Machine-learning estimates for known or invented materials (not first-principles results).

ML-r2SCAN meta-GGA run on MoLuC₂ [Pnma, No. 62], Lu/Mo site exchange, charge: 0 finished: formation energy of a pair of neighbouring anti-site defects = 3.0 eV
ML-r2SCAN meta-GGA run on In2Y3Cu2 [I212121] finished: compression modulus = 69 GPa
ML-r²SCAN+rVV10 with HSE06 band edges run on monolayer phosphorene on Co(10-10) (remark: this method failed a lab check) finished: Schottky barrier Φ_n = 0.6 eV
ML-r2SCAN meta-GGA run on copper (Cu) [Fm-3m, No. 225], tin dissolved at low concentration finished: impurity solution energy relative to its pure element = 0.5 eV
ML-r2SCAN meta-GGA run on Cu₄NdSr [C2/m, No. 12], (001) slab finished: surface formation energy = 0.6 J/m^2
ML-r²SCAN with HSE06's shift run on amorphous H74Al14Ti12 oxide (remark: a learned potential made the glass; this method failed a lab check) finished: predicted Tauc gap = 4.4 eV
ML-r2SCAN meta-GGA run on tin (Sn) [I4₁/amd, No. 141], oxygen dissolved at low concentration finished: impurity solution energy relative to its pure element = -0.7 eV
an ML model of a dielectric-dependent hybrid with spin–orbit coupling run on Sr₀.₅Pb₀.₅TiO₃/Ba₀.₅Pb₀.₅HfO₃ heterostructure, (001) orientation, at the in-plane lattice constant of KNbO₃ (remark: this method failed a lab check) finished: electron barrier from Sr₀.₅Pb₀.₅TiO₃ into Ba₀.₅Pb₀.₅HfO₃ = 0.8 eV
ML-r²SCAN+rVV10 run on Sr₂Ge₂Sb [P4/mbm, No. 127], neutral antimony vacancy, Sb-rich finished: E_f = 1.1 eV
ML-r2SCAN meta-GGA run on Mo₂UK₂O₁₀ [Pnma, No. 62] finished: electron effective mass m* = 27 mₑ
ML-r2SCAN meta-GGA run on SnCa₄O₂ [Pnma, No. 62], (121) slab finished: r2SCAN E_ad(NH₃) = -1.0 eV
ML-r2SCAN meta-GGA run on Pd₂Sc [I4/mmm, No. 139], (112) slab finished: work function Φ = 3.8 eV